TaGaCoSi2 (I4/mmm, no. 139) was studied in ML-r2SCAN, where its worst-axis ρ_0λ equals 33.1 ×10⁻¹⁶ Ω m².